Compound; Theory; Remark; Schottky barrier Φn [eV]
P63/mmc TaS2(0001) on Pm-3m CsCl(110); ML-r²SCAN+rVV10 with HSE06 band edges; this method failed a lab check; 5.2